Formula	Symmetry	System	Functional	Result
B6TiO8(PO4)2	C2	-	ML-r2SCAN+SOC	r2SCAN gap with SOC 3.20 eV
Zr4V4CoGe4C2	No. 44	neutral Vac_Ge defect, Ge-rich	ML-r2SCAN	E_f (unrelaxed) 3.36 eV
Si4Zn2GaAl	No. 166	-	ML-r2SCAN	optical absorption per unit volume of a small spherical particle in water between 400 and 700 nm 7.40 μm²/μm³
MnTa3Pt4	I4/mmm	-	ML-r2SCAN	largest atomic magnetic moment 3.84 μB
Y3Sc2Ag5Ge5	No. 189	-	ML-r2SCAN	density of states at the Fermi level 0.133 per eV per atom
KCaPuCl6	No. 163	-	ML-r2SCAN+rVV10	cohesive energy with SOC 4.09 eV per atom
ZrCaGeN	P-6m2	-	ML-r2SCAN	interband contribution to ε_2 at 2 eV 13.4
InCo2Ni8Pd4Se20	No. 107	-	ML-r2SCAN	spin polarization ratio at the Fermi level 24 %